Estimates for ideal, clean interfaces

crystal; theory; remark; work of separation [J/m²]
Ir2P(111)/Cu(100); ML-predicted r2SCAN+rVV10; -; 3.2
Mn2Au(001)/RuGa2(111); ML-predicted r2SCAN+rVV10; this method failed a lab check: work of separation; 3
PdCoO2(01-12)/Pd(110); ML-predicted r2SCAN+rVV10; -; 2.2
V2AlC(0001)/Cd2GeAs4(001); ML-predicted r2SCAN+rVV10; this method failed a lab check: work of separation; 2.7
Ti3InN(111)/Pd4Se(100); ML-predicted r2SCAN+rVV10; -; 4.6
SrSn(010)/AlN(11-20); ML-predicted r2SCAN+rVV10; this method failed a lab check: work of separation; 0.8
TaN(10-11) [P-6m2]/Ag3Sn(021); ML-predicted r2SCAN+rVV10; -; 2.8
BeO(0001)A/NaCl(100); ML-predicted r2SCAN+rVV10; -; 0.4